ML estimates for materials that may not exist (not simulated directly):

ML-r2SCAN run on Sc2V3Si (P63/mmc) finished: electron-phonon resistivity at 300 K = 91 μΩ·cm
ML-HSE06 run on MgSe (P63mc), point defect I_Se (remark: further charges may be stable) finished: trap level E_t − E_v (0/+) = 3.63 eV
ML-r²SCAN+rVV10 run on amorphous Ge55Si30Ba15 oxide (remark: a learned potential made the glass) finished: density (d) = 3.76 g cm⁻³
ML-r2SCAN run on Zr2Si3 (Pmma), (001) facet finished: work function = 4.55 eV
ML-r2SCAN run on La8Zn3NiO16 (F-43m) finished: high-frequency dielectric constant ε_∞ = 4.34
ML-HSE06 run on SiAlScON glass (23.1 at.% Si, 14.7 at.% Al, 2 at.% Sc, 37.9 at.% O and 22.3 at.% N) (remark: a learned potential made the glass) finished: estimated bandgap energy with band tails included = 4.23 eV
ML-r²SCAN with HSE06 band edges run on t-ZrO2, point defect N_O (remark: further charges may be stable) finished: trap level E_t − E_v (0/+) = 2.19 eV
ML-DD-RSH-CAM with spin-orbit coupling run on NaHfON (I41md) finished: estimated bandgap energy = 4.12 eV
ML-PBEsol run on Ta44MnC90 (C2/m) finished: estimated bandgap energy = 0.00 eV
an ML model of a dielectric-dependent hybrid with spin–orbit coupling run on interface of SrTiO3 with Pb0.5Sr0.5TiO3, (001) orientation, at the in-plane lattice constant of PbHf0.5Ge0.5O3 (remark: this method failed a lab check) finished: ΔE_c (Sr0.5Pb0.5TiO3 relative to SrTiO3) = -0.10 eV
ML-r2SCAN run on CoTi6N4 (Cmcm), (130) facet finished: Cl adsorption energy (r2SCAN) = -2.77 eV
ML-HSE06 run on PtCaCdBi (F-43m) finished: estimated bandgap energy = 0.00 eV
ML-r2SCAN run on amorphous W26Ir26Al34P14 (remark: a learned potential made the glass) finished: energy of formation from the elements = -0.27 eV atom⁻¹
ML-r²SCAN+rVV10 with HSE06 band edges run on monolayer GeS on NbC(100) (remark: this method failed a lab check) finished: barrier height Φ_Bn = 0.56 eV
ML-r2SCAN run on ZrFe2SbP (P1) finished: estimated bandgap energy = 0.00 eV
ML-RPBE run on ThNiGe (P63/mmc), (10-10) surface finished: adsorption energy of CO calculated with the RPBE functional = -1.78 eV
ML-r²SCAN+rVV10 with HSE06 band edges run on HgCd7Te8 (F-43m), point defect Li_Hg, under the most favorable growth conditions for the defect (remark: further charges may be stable) finished: formation energy ΔE_f with the Fermi level at the center of the bandgap = 0.18 eV
ML-DD-RSH-CAM run on BiAsO4 (Pmn21), point defect Mo_As (remark: further charges may be stable) finished: trap level E_t − E_v (0/+) = 3.62 eV
ML-r²SCAN+rVV10 run on silicon boron germanium zirconium oxide glass (B/(Si+B+Ge+Zr) = 0.19, Ge/(Si+B+Ge+Zr) = 0.19, Zr/(Si+B+Ge+Zr) = 0.13) (remark: a learned potential made the glass) finished: density (d) = 2.80 g cm⁻³
ML-HSE06 run on Bi4Zn2O9 (P-421c) finished: estimated bandgap energy = 1.33 eV
ML-r2SCAN run on Zr (P63/mmc), dilute-limit Si incorporation finished: solution energy relative to the elemental solute = -0.98 eV
ML-r²SCAN+rVV10 run on amorphous Zr66Al34 oxynitride with 54% N (remark: a learned potential made the glass) finished: density (d) = 4.90 g cm⁻³
ML-r²SCAN with HSE06 band edges run on LaCo3O6 (Cmcm), point defect Rh_La, under the most favorable growth conditions for the defect (remark: further charges may be stable) finished: formation energy ΔE_f with the Fermi level at the center of the bandgap = 2.38 eV
ML-r2SCAN run on ZrTi7Mn4N8 (P3m1), (10-10) surface finished: work function = 3.50 eV
ML-r²SCAN+rVV10 run on amorphous Hf57Ta36Al7 oxide (remark: a learned potential made the glass) finished: tensile modulus = 128 GPa
ML-r²SCANh run on Al15In2Ga3As20 (Pcca) (remark: without LO-TO splitting) finished: highest Γ-point phonon frequency = 405 1/cm
ML-HSE06 run on Li3Y2PuS6 (C2/m) finished: high-frequency dielectric constant ε_∞ = 5.13
ML-PBEsol run on Cu3SSe2 (Imm2), (110) facet finished: surface formation energy = 0.44 J m⁻²
ML-r2SCAN run on HfFe2B2 (I4/mmm) finished: shear modulus = 148 GPa
ML-r²SCAN with HSE06 band edges run on LaS on AlSb(110) (remark: this method failed a lab check) finished: barrier height Φ_Bn = 1.08 eV
ML-r²SCAN+rVV10 run on CuAu(101) on a LaGaO3(120) (orthorhombic perovskite structure) substrate (remark: this method failed a lab check) finished: ideal work of separation = 1.00 J m⁻²
ML-r2SCAN run on Sr3CaHf2Sn2N8 (P-4) finished: m_h = 1.85 m0